InGaP (In fraction 0.75)/In₀.₅₆₂₅Al₀.₂₅Ga₀.₁₈₇₅As heterostructure, strained to GaAs (110)
functional: ML-HSE06 + SOC
remark: this method failed a lab check
E_c(In₀.₅₆₂₅Al₀.₂₅Ga₀.₁₈₇₅As) - E_c(In₀.₇₅Ga₀.₂₅P): -0.12 eV

Mg₂PN₃ in No. 36, H interstitial (Hᵢ), in the growth that favours it most
functional: ML-r2SCAN with HSE06 band edges
remark: further charges may be stable
ΔH_f (E_F = E_VBM + E_g/2): 2.16 eV

Ca₂CrZrO₆ in No. 14
functional: ML-HSE
electronic part of the relative permittivity (ε_el): 4.90

Mg₂GeO₄(110) grown on TiO₂(100) [P4₂/mnm]
functional: ML-r2SCAN+rVV10
remark: this method failed a lab check
work of separation: 2.17 J/m^2

BiCuS₂(100) grown on CaTe(100)
functional: ML-r2SCAN+rVV10
remark: this method failed a lab check
work of separation: 0.52 J/m^2

Mo₁₁H₁₄I₄O₅ in No. 4
functional: ML-r2SCAN+rVV10
hole eff. mass: 8.6 m_e

Pd₂AlSn₄ in No. 166, (0001) slab
functional: ML-r²SCAN
surface energy: 0.55 J/m^2

C8H7NO6 in P21/m, (001) surface
functional: ML-r²SCAN
surface energy: 0.17 J/m^2